compound; space group; system; functional; remark; result
Cd2SbF4; No. 82; -; ML-r²SCAN+rVV10; -; shear modulus 9.3 GPa
amorphous Mg2Lu2O5 on monolayer MoS2; -; -; ML-r²SCAN with hybrid band edges; "a learned potential made the glass; this method failed a lab check"; electron barrier 3.16 eV
Ac2Sb4Te2S7; No. 29; -; ML-r²SCAN+rVV10, without spin-orbit coupling, over all directions; -; mean electron effective mass 0.31 m_e
Cu4SiO6(114) surface; No. 122; -; ML-r²SCAN+U+rVV10; -; ionization energy 6.40 eV
GaAs/Al0.6875In0.3125As heterostructure, pseudomorphic on AlP(001); -; -; ML-HSE06+SOC; this method failed a lab check; hole barrier from the first layer into the second 0.26 eV
Ni2LuSbO6; No. 7; -; ML-DFT-r2SCAN; without LO-TO splitting; highest zone-center phonon frequency 697 cm-1
CsHVO4; No. 14; -; ML-DFT-r2SCAN; without LO-TO splitting; highest zone-center phonon frequency 3073 cm-1
Ti4ZnB4; Immm; (100) surface; ML-DFT-r2SCAN; -; work function 4.02 eV
Fr2Ge2S5; C2/c; -; ML-DFT-r2SCAN; -; electronic permittivity by r2SCAN 3.80
TaS2(0001) [P63/mmc] grown on Pd13Te3(111) [Fd-3m]; -; -; ML-r²SCAN+rVV10; this method failed a lab check; work of separation 1.67 J/m²
Sr3PI3; No. 143; -; ML-DD-r²SCANH with spin-orbit coupling; -; estimated band gap 3.38 eV
Ba2BC2(011) surface; No. 36; -; ML-DFT-r2SCAN; -; surface energy 0.41 J/m2